Output of a DFT surrogate for possibly hypothetical materials (not simulated directly)

When Al0.87Hf0.13O1.34N0.15 glass is calculated with ML-r²SCAN+rVV10 (remark: a learned potential made the glass), the Young's modulus is 167 GPa.

When Te35Si34Ge31 glass is calculated with ML-r²SCAN+rVV10 (remark: a learned potential made the glass), the Young's modulus is 45.7 GPa.

We ran ML-r²SCAN+rVV10 on GeO2-HfO2 glass (47 mol% HfO2, balance GeO2) (remark: a learned potential made the glass) and found that its Young's modulus is 93 GPa.

When HfO2-Lu2O3-SiO2 glass (molar ratio 66.7:28.2:5.1) is calculated with ML-r²SCAN+rVV10 (remark: a learned potential made the glass), the Young's modulus is 133 GPa.

When Ta2O5-ZrO2-SiO2 glass (molar ratio 52.7:29:18.3) is calculated with ML-r²SCAN+rVV10 (remark: a learned potential made the glass), the Young's modulus is 92 GPa.

When Hf0.87Zr0.13O1.02N0.65 glass is calculated with ML-r²SCAN+rVV10 (remark: a learned potential made the glass), the Young's modulus is 163 GPa.

We ran ML-r²SCAN+rVV10 on amorphous Si49Y33Al13La5 oxide (remark: a learned potential made the glass) and found that its Young's modulus is 90 GPa.

When Hf0.52Mg0.36Ta0.12O1.07N0.42 glass is calculated with ML-r²SCAN+rVV10 (remark: a learned potential made the glass), the Young's modulus is 146 GPa.

We ran ML-r²SCAN+rVV10 on amorphous Ni79Sr21 oxide (remark: a learned potential made the glass) and found that its Young's modulus is 76 GPa.

When Te37Ge23B21Nb19 glass is calculated with ML-r²SCAN+rVV10 (remark: a learned potential made the glass), the Young's modulus is 45.8 GPa.

When ZrO2-La2O3-HfO2-Al2O3 glass (molar ratio 47.9:16:29.4:6.7) is calculated with ML-r²SCAN+rVV10 (remark: a learned potential made the glass), the Young's modulus is 119 GPa.

We ran ML-r²SCAN+rVV10 on SiO2-doped CaO glass (10 mol% SiO2) (remark: a learned potential made the glass) and found that its Young's modulus is 71 GPa.

When amorphous Hf₁₆.₉Si₁₃.₉Zr₃O₆₂.₈N₃.₃ is calculated with ML-r²SCAN+rVV10 (remark: a learned potential made the glass), the Young's modulus is 110 GPa.

We ran ML-r²SCAN on W77Fe17B6 glass (remark: a learned potential made the glass; the modulus is about 15% above a fully relaxed glass's) and found that its Young's modulus is 217 GPa.

When amorphous In12S88 is calculated with ML-r²SCAN+rVV10 (remark: a learned potential made the glass), the Young's modulus is 15.2 GPa.

We ran ML-r²SCAN+rVV10 on C45B44N11 glass (ρ = 3.259 g/cm³) (remark: a learned potential made the glass) and found that its Young's modulus is 649 GPa.